TiRu contact on AlAs (001) | ML-DFT (r2SCAN) | interface energy: 1.34 J m-2
glassy 86HfO<sub>2</sub>–14TiO<sub>2</sub> (mol%) | ML-r2SCAN+rVV10 (remark: a learned potential made the glass) | formation energy relative to the pure elements: -3.68 eV/atom
K2ZnAsP7O21 (R3c), (12-32) surface, from the bulk band edges | ML-hybrid DFT (HSE06) | ionisation energy: 8.93 eV
film of Fd-3m LiGa (100) on Fd-3m Ge (100), lattice match 3 | ML-r2SCAN+rVV10 with HSE06 band edges (remark: this method failed a lab check) | n-type barrier height: 0.60 eV